Surrogate-model predictions

1. alpha-quartz silica, complex formed by beryllium at the silicon position and the silicon vacancy: ML-HSE (remark: shallow levels aren't counted) E_CBM - E(+1/0) 7.21 eV
2. beta-silicon nitride, complex formed by lithium at the silicon position and titanium at the silicon position: ML-HSE (remark: shallow levels aren't counted) E_CBM - E(0/−1) 4.96 eV
3. monoclinic hafnium oxide in P2₁/c, complex formed by interstitial carbon and interstitial cobalt: ML-predicted HSE (remark: shallow levels aren't counted) E_CBM - E(0/−1) 2.21 eV
4. IGZO in P2/m, complex formed by manganese at the zinc position and sodium at the indium position, an ordered alloy: ML-estimated HSE (remark: shallow levels aren't counted) E_CBM - E(0/−1) 1.88 eV
5. cubic boron nitride, complex formed by lithium at the boron position and niobium at the boron position: estimated HSE (remark: shallow levels aren't counted) E_CBM - E(+1/0) 5.04 eV
6. rutile germanium dioxide in P4₂/mnm, complex formed by sulfur at the oxygen position and yttrium at the germanium position: ML-HSE (remark: shallow levels aren't counted) E_CBM - E(+5/+3) 3.01 eV
7. wurtzite aluminum nitride, complex formed by gallium at the aluminum position and interstitial hydrogen: surrogate HSE (remark: shallow levels aren't counted) E_CBM - E(+1/−1) 2.32 eV
8. corundum (alumina), complex formed by gallium at the aluminum position and scandium at the aluminum position: surrogate HSE (remark: shallow levels aren't counted) E_CBM - E(+1/0) 7.83 eV
9. magnesium oxide in Fm3̄m, complex formed by carbon at the magnesium position and strontium at the magnesium position: estimated HSE (remark: shallow levels aren't counted) E_CBM - E(−1/−2) 0.95 eV
10. rhombohedral LaAlO3 in R-3c, Ga on O's site next to Sc on La's site: surrogate HSE (remark: shallow levels aren't counted) E_CBM - E(0/−1) 2.07 eV
11. zinc-blende ZnSe in F-43m, Al on Zn's site next to Si on Se's site: surrogate HSE (remark: shallow levels aren't counted) E_CBM - E(0/−1) 1.41 eV
12. 3C-silicon carbide, complex formed by indium at the silicon position and the carbon vacancy: ML-predicted HSE (remark: shallow levels aren't counted) E_CBM - E(+1/0) 0.3 eV